Machine-learning estimates, not calculations

fluorite-type CaF2, diffusion of the Sc_Ca-v_Ca complex, q = -1 | surrogate r2SCAN meta-GGA | migration barrier 2.48 eV